# A fitted model's guesses for possibly hypothetical materials (not first-principles results)

With ML-r2SCAN on a learned potential's paths, we obtain for V<sub>Yb</sub> migration in Pd<sub>2</sub>YbSi<sub>2</sub> [I4/mmm, tetragonal] (path: the easiest) an E<sub>mig</sub> of 3.13 eV.
With ML-r2SCAN on a learned potential's paths, we obtain for V<sub>Pt</sub> migration in Pt<sub>2</sub>Ni [Immm, orthorhombic] (path: the easiest) an E<sub>mig</sub> of 1.13 eV.
With ML-r2SCAN on a learned potential's paths, we obtain for V<sub>Ba</sub> migration in Au<sub>3</sub>Ba<sub>7</sub> [P6<sub>3</sub>mc, hexagonal] (path: the easiest) an E<sub>mig</sub> of 0.46 eV.
With ML-r2SCAN+rVV10 on a learned potential's paths, we obtain for Li migration by the interstitial mechanism in BaYLiTe3 [Cmcm] (charge: 1, path: the easiest) an E<sub>mig</sub> of 0.63 eV.
Calculations on Mn migration by the interstitial mechanism in Mn3Ge [Pm-3m] (path: the easiest) with ML-r2SCAN on a learned potential's paths yield an E<sub>mig</sub> of 0.45 eV.
With ML-r2SCAN on a learned potential's paths, we obtain for V<sub>Al</sub> migration in Al<sub>3</sub>PSe<sub>4</sub> [Pmn2<sub>1</sub>, orthorhombic] (ion charge: 1, path: the easiest) an E<sub>mig</sub> of 1.02 eV.
With ML-r2SCAN on a learned potential's paths, we obtain for V<sub>O</sub> migration in Ti<sub>5</sub>HfO<sub>6</sub> [P-62m, hexagonal] (path: the easiest) an E<sub>mig</sub> of 3.01 eV.
With ML-r2SCAN+rVV10 on a learned potential's paths, we obtain for V<sub>Zn</sub> migration in ZnNa<sub>6</sub>S<sub>4</sub> [P6<sub>3</sub>mc, hexagonal] (ion charge: 2, path: the easiest) an E<sub>mig</sub> of 1.38 eV.
Calculations on V<sub>Sr</sub> migration in FeSrSbO<sub>5</sub> [Pbam, orthorhombic] (path: the easiest) with ML-r2SCAN on a learned potential's paths yield an E<sub>mig</sub> of 2.31 eV.
With ML-HSE06 on a learned potential's paths, we obtain for V<sub>O</sub> migration in TiO<sub>2</sub> [Pbca, orthorhombic] (ion charge: -2, path: the easiest) an E<sub>mig</sub> of 1.02 eV.
Calculations on V<sub>Po</sub> migration in PdPo<sub>7</sub>O<sub>16</sub> [P1, triclinic] (ion charge: 3, path: the easiest) with ML-HSE06 on a learned potential's paths yield an E<sub>mig</sub> of 2.11 eV.
Calculations on V<sub>Ge</sub> migration in Ac<sub>2</sub>Ge<sub>2</sub>O<sub>7</sub> [P2<sub>1</sub>2<sub>1</sub>2<sub>1</sub>, orthorhombic] (ion charge: 3, path: the easiest) with ML-HSE06 on a learned potential's paths yield an E<sub>mig</sub> of 1.44 eV.
With ML-r2SCAN on a learned potential's paths, we obtain for V<sub>O</sub> migration in Ti<sub>4</sub>Sr<sub>3</sub>BaO<sub>12</sub> [P4/mmm, tetragonal] (ion charge: -2, path: the easiest) an E<sub>mig</sub> of 0.60 eV.
With ML-HSE06 on a learned potential's paths, we obtain for v<sub>Mg</sub> migration in V<sub>2</sub>Mg<sub>2</sub>O<sub>7</sub> [C2/c, monoclinic] (ion charge: 2, path: the easiest) an E<sub>mig</sub> of 1.05 eV.
With ML-HSE06 on a learned potential's paths, we obtain for V<sub>Ca</sub> migration in PtCa<sub>2</sub>O<sub>4</sub> [P4<sub>1</sub>22, tetragonal] (ion charge: 2, path: the easiest) an E<sub>mig</sub> of 0.73 eV.
With ML-r2SCAN+U on a learned potential's paths, we obtain for Hf migration by the interstitial mechanism in Mn2HfO6 [Pmmm] (charge: 2, path: the easiest) an E<sub>mig</sub> of 2.04 eV.